Predictions of a model fitted to DFT (not calculations):

With ML-r2SCAN+U, we obtain for the (10-14) surface of Lu2S3 in R-3c a surface energy γ of 0.8 J/m^2.
With ML-r²SCAN, we obtain for Pt3Rh3Ru2(010) surface in #71 a surface energy γ of 2.3 J/m^2.
With ML-r²SCAN, we obtain for Ga3CoTi4(001) surface in #123 a surface energy γ of 2.0 J/m^2.
Calculations on the (11-2) surface of PdSb2 in C2/c with ML-r²SCAN yield a surface energy γ of 0.7 J/m^2.
With ML-r²SCAN, we obtain for Be2GeS4(100) surface in #82 a surface energy γ of 0.7 J/m^2.
With ML-r²SCAN, we obtain for Be2Pt2Tb(105) surface in #139 a surface energy γ of 1.6 J/m^2.
With ML-r²SCAN, we obtain for CoHo2C(0001) surface in #194 a surface energy γ of 1.0 J/m^2.
With ML-r²SCAN, we obtain for PaKCs2F8(116) surface in #119 a surface energy γ of 0.2 J/m^2.
With ML-r²SCAN, we obtain for Ru6WTi7(10-11) surface in #148 a surface energy γ of 3.0 J/m^2.
Calculations on the (101) surface of InAlN2 in I-42d with ML-r²SCAN yield a surface energy γ of 2.4 J/m^2.
Calculations on the (211) surface of Mg2Ge (magnesium germanide) in #140 with ML-r²SCAN yield a surface energy γ of 0.8 J/m^2.
With ML-r²SCAN, we obtain for Bi2Au2Ca(101) surface in #11 a surface energy γ of 0.5 J/m^2.